Formula, Space group, System, Functional, Remark, Result
omega-titanium, -, Ir in dilute solid solution, ML-r²SCAN, -, solution enthalpy referenced to the pure solute element -1.47 eV
I41/amd TaBO4(110) on I4/mmm Pt2Si(112), -, -, ML-r2SCAN+rVV10, this method failed a lab check, work of separation per unit area 0.98 J m⁻²
amorphous As24Si4Te57S15, -, -, ML-HSE, a learned potential made the glass, predicted bandgap without tail states 1.48 eV
Ba2BiHfS5, Cmc21, -, ML-r2SCAN+rVV10, without LO-TO splitting, highest-frequency Γ mode without LO–TO splitting 341 cm⁻¹
"amorphous antimony-tellurium-sulfur (8 at.% Sb, 16 at.% Te and 76 at.% S)", -, -, ML-r²SCAN, a learned potential made the glass, static relative permittivity 11.2
CdAlAsSe, "P3m1, no. 156", temperature: 300, ML-r2SCAN+D4, -, "κL (avg., isotopically pure, 300 K, r2SCAN-BTE) 11.5 W/(m·K)"
"amorphous niobium-lanthanum-sulfur (72 at.% Nb, 17 at.% La and 11 at.% S)", -, -, ML-r2SCAN+rVV10, a learned potential made the glass, density (d) 7.35 g/cm^3
amorphous Fe44B37Co14Ta5, -, -, ML-r²SCAN, a learned potential made the glass, density (d) 8.06 g/cm^3